{"formula": "orthorhombic AgNaTe", "sg": "Pnma, #62", "xc": "ML-r²SCAN and r²SCAN+rVV10", "clamped-ion dielectric permittivity ε(∞)": 7.8}
{"formula": "orthorhombic PrO₄N", "sg": "Aem2, #39", "xc": "ML-r2SCAN", "ΔHf [eV/atom]": -1.8}
{"formula": "orthorhombic Ga₂InRh", "sg": "Cmcm, #63", "xc": "ML-r2SCAN", "bulk modulus B0 [GPa]": 107}
{"formula": "MgSiAs₂(001) on top of Rh₂S₃(100)", "xc": "ML-r²SCAN+rVV10", "remark": "this method failed a lab check", "ideal work of separation (W_sep) [J/m^2]": 1.5}
{"formula": "triclinic Cd₆Ca₄Si₁₀As₅P₉N₆", "sg": "P1̄, #2", "xc": "ML-r²SCAN, without spin-orbit coupling, averaged at 300 K, over all directions", "⟨mh*⟩ [m_0]": 0.6}
{"formula": "tetragonal ordered BeGe₀.₅Si₀.₅P₂", "sg": "I4̄, #82", "case": "substitutional C impurity at the P site", "xc": "ML-r²SCAN with HSE06 band edges", "remark": "further charges may be stable", "transition level ε(0/1-) measured from the VBM [eV]": 0.1}
{"formula": "tetragonal InHg₂CuTe₄", "sg": "I4̄2m, #121", "case": "neutral Te vacancy, Te-rich chemical potentials", "xc": "ML-r²SCAN+rVV10", "formation energy E_f [eV]": 1.7}
{"formula": "a-Si₀.₆₇Y₀.₂₃Mg₀.₁O₁.₇₈", "xc": "ML-r2SCAN", "remark": "a learned potential made the glass", "formation energy per atom [eV/atom]": -3.1}
{"formula": "NbP(101) deposited on HfS₂(0001)", "xc": "ML-r²SCAN+rVV10 with HSE06 band edges", "remark": "this method failed a lab check", "n-type Schottky barrier [eV]": 0.3}
{"formula": "orthorhombic AgAcO₃", "sg": "Pnma, #62", "xc": "ML-r2SCAN", "ε_elec from r2SCAN": 7.3}
{"formula": "a-B₀.₅Si₀.₅O₁.₂₇N₀.₃₂ on top of ML MoSe₂", "xc": "ML-r²SCAN with hybrid band edges", "remark": "a learned potential made the glass; this method failed a lab check", "conduction band offset (barrier for electrons) [eV]": 2.7}
{"formula": "tetragonal Au₄Ir₅Ta", "sg": "P4/mmm, #123", "xc": "ML-r2SCAN", "bulk modulus B0 [GPa]": 243}
{"formula": "trigonal silver(II,III) oxide (Ag₃O₄)", "sg": "P3̄m1, #164", "case": "(011̄3) face", "xc": "ML-r²SCAN+rVV10", "WF [eV]": 6.1}
{"formula": "tetragonal Al₇ScAs", "sg": "P4/nmm, #129", "case": "(102) face", "xc": "ML-r2SCAN", "surface formation energy [J/m^2]": 0.8}
{"formula": "K₀.₅Ag₀.₅NbO₃/LaGa₀.₂₅Sc₀.₇₅O₃ heterostructure, (001) orientation, at the in-plane lattice constant of KTa₀.₂₅Nb₀.₇₅O₃", "xc": "an ML model of a dielectric-dependent hybrid + SOC", "remark": "this method failed a lab check", "valence band offset (K₀.₅Ag₀.₅NbO₃ relative to LaGa₀.₂₅Sc₀.₇₅O₃) [eV]": 0.4}
{"formula": "orthorhombic Cr₂MgO₆", "sg": "Amm2, #38", "xc": "ML-r²SCAN+U+rVV10", "shear modulus [GPa]": 19}
{"formula": "orthorhombic Bi₂WO₇", "sg": "Pca2₁, #29", "xc": "ML-r2SCAN", "estimated energy band gap [eV]": 1.4}
{"formula": "Al₃Sc(111)/YF₃(010) (β-YF3 type) interface", "xc": "ML-r²SCAN+rVV10", "remark": "this method failed a lab check", "separation work [J/m^2]": 0.4}
{"formula": "Al₀.₁₂₅Ga₀.₈₇₅As₀.₃₇₅Sb₀.₆₂₅/Al₀.₀₆₂₅Ga₀.₉₃₇₅As₀.₅₆₂₅Sb₀.₄₃₇₅ heterostructure, (110) orientation, at the in-plane lattice constant of ZnS₀.₂₅Te₀.₇₅", "xc": "ML-HSE06 + SOC", "remark": "this method failed a lab check", "valence band offset (Al₀.₁₂₅Ga₀.₈₇₅As₀.₃₇₅Sb₀.₆₂₅ relative to Al₀.₀₆₂₅Ga₀.₉₃₇₅As₀.₅₆₂₅Sb₀.₄₃₇₅) [eV]": 0.1}
{"formula": "orthorhombic rubidium difluoroiodate (RbIO₂F₂)", "sg": "Cmcm, #63", "xc": "ML-r2SCAN", "effective mass of electrons [m_0]": 1.6}
{"formula": "triclinic In₇Bi₇Sr₁₆KBrO₄₈", "sg": "P1̄, #2", "xc": "ML-HSE06", "estimated energy band gap [eV]": 1.8}
{"formula": "GdGaO3", "sg": "Pnma", "case": "Ga and Gd on each other's sites, charge: 0", "xc": "ML-r2SCAN", "formation energy of a close antisite pair [eV]": 3.2}
{"formula": "amorphous Dy0.6Ge0.4O1.7 on GaN", "xc": "ML-r²SCAN with hybrid band edges", "remark": "a learned potential made the glass; this method failed a lab check; 4f levels left out", "conduction band offset (barrier for electrons) [eV]": 1.4}
{"formula": "tetragonal Ga₃Pt₉Mg₂", "sg": "I4/mmm, #139", "case": "(001) face", "xc": "ML-RPBE", "RPBE adsorption energy of CO [eV]": -1.0}